Q: What does ML-r2SCAN give for Tm2O2Se in P-3m1 (at 300 K)?
A: The frequency below which heat is carried (50%) is 78.4 cm-1.

Q: What does ML-r2SCAN give for Ba3Ca3N16O12P12 in P-3, #147 (for T = 300 K)?
A: The frequency below which heat is carried (50%) is 61.4 cm-1.

Q: What does ML-r2SCAN+U give for F18Ni4Pb2Sr3 in P4_2/ncm, #138 (for T = 300 K)?
A: The frequency below which heat is carried (50%) is 42.5 cm-1.

Q: What does ML-r2SCAN+rVV10 give for ZnAsS3 in C2/m (at 300 K)?
A: The frequency below which heat is carried (50%) is 35.4 cm-1.

Task: estimate the ML-r2SCAN+rVV10 result for Cl6Na2Th in R-3, #148 (for T = 300 K).
Answer: frequency below which heat is carried (50%) 27.9 cm-1

Task: estimate the ML-r2SCAN result for BaO8P2Si in P-3, #147 (for T = 300 K).
Answer: frequency below which heat is carried (50%) 102 cm-1

Q: What does ML-r2SCAN give for NaO9SrV3 in P-1, #2 (for T = 300 K)?
A: The frequency below which heat is carried (50%) is 51.7 cm-1.

Q: What does ML-r2SCAN+rVV10 give for C15H22AlNO in P-1, #2 (for T = 300 K)?
A: The frequency below which heat is carried (50%) is 48.1 cm-1.

Task: estimate the ML-r2SCAN+rVV10 result for CrO8P2 in C2/m, #12 (for T = 300 K).
Answer: frequency below which heat is carried (50%) 79.0 cm-1

Task: estimate the ML-r2SCAN result for Nb2O11P2Sr in R-3c, #167 (for T = 300 K).
Answer: frequency below which heat is carried (50%) 83.8 cm-1

Task: estimate the ML-r2SCAN+U result for NbO6Re2Rh in R3, #146 (for T = 300 K).
Answer: frequency below which heat is carried (50%) 64.7 cm-1

Task: estimate the ML-r2SCAN result for DyNaO2 in Pnma, #62 (for T = 300 K).
Answer: frequency below which heat is carried (50%) 62.4 cm-1

Q: What does ML-r2SCAN+rVV10 give for Al4Fe2LaLiSe10 in R-3m, #166 (for T = 300 K)?
A: The frequency below which heat is carried (50%) is 47.6 cm-1.

Task: estimate the ML-r2SCAN result for AlS5ScSr2 in Cmc2_1, #36 (for T = 300 K).
Answer: frequency below which heat is carried (50%) 54.0 cm-1

Q: What does ML-r2SCAN give for Al5CuTe8 in C2, #5 (for T = 300 K)?
A: The frequency below which heat is carried (50%) is 33.8 cm-1.

Task: estimate the ML-r2SCAN result for Au3Na2S9Si4 in I-42d, #122 (for T = 300 K).
Answer: frequency below which heat is carried (50%) 22.7 cm-1

Task: estimate the ML-r2SCAN result for BaF3Li in Pm-3m, #221 (for T = 300 K).
Answer: frequency below which heat is carried (50%) 79.5 cm-1

Q: What does ML-r2SCAN give for MnN6P2Pa in C2/c, #15 (for T = 300 K)?
A: The frequency below which heat is carried (50%) is 61.6 cm-1.

Q: What does ML-r2SCAN give for BiCaO3 in P2_1/c, #14 (for T = 300 K)?
A: The frequency below which heat is carried (50%) is 43.9 cm-1.

Q: What does ML-r2SCAN give for HO12P4Sm in C2/c, #15 (for T = 300 K)?
A: The frequency below which heat is carried (50%) is 49.0 cm-1.

Task: estimate the ML-r2SCAN+rVV10 result for Sr2MnSn2TeS6 in Amm2 (at 300 K).
Answer: frequency below which heat is carried (50%) 33.1 cm-1

Task: estimate the ML-r2SCAN+U result for BaV(PO4)2 in C2/m (at 300 K).
Answer: frequency below which heat is carried (50%) 104 cm-1

Task: estimate the ML-r2SCAN result for KAl3O5 in C2/c (at 300 K).
Answer: frequency below which heat is carried (50%) 140 cm-1

Task: estimate the ML-r2SCAN+U result for Bi2MgMnO6 in Pccm (at 300 K).
Answer: frequency below which heat is carried (50%) 44.1 cm-1

Q: What does ML-r2SCAN+U give for InMnO5P in C2/c, #15 (for T = 300 K)?
A: The frequency below which heat is carried (50%) is 60.1 cm-1.

Task: estimate the ML-r2SCAN+rVV10 result for Hg2NiS3 in Imm2 (at 300 K).
Answer: frequency below which heat is carried (50%) 45.5 cm-1

Q: What does ML-r2SCAN give for Er2O2S in P-3m1, #164 (for T = 300 K)?
A: The frequency below which heat is carried (50%) is 71.2 cm-1.

Task: estimate the ML-r2SCAN result for CdKNaO2 in C2/c, #15 (for T = 300 K).
Answer: frequency below which heat is carried (50%) 53.5 cm-1

Q: What does ML-r2SCAN+U give for CoFe3In4O12 in P6_3/mmc, #194 (for T = 300 K)?
A: The frequency below which heat is carried (50%) is 64.3 cm-1.

Task: estimate the ML-r2SCAN result for Ca2TaN3 in C2/c (at 300 K).
Answer: frequency below which heat is carried (50%) 55.0 cm-1

Task: estimate the ML-r2SCAN+U result for In8Mn4O24TiV3 in C2/c, #15 (for T = 300 K).
Answer: frequency below which heat is carried (50%) 54.1 cm-1

Q: What does ML-r2SCAN give for B2NP in P-4m2, #115 (for T = 300 K)?
A: The frequency below which heat is carried (50%) is 200 cm-1.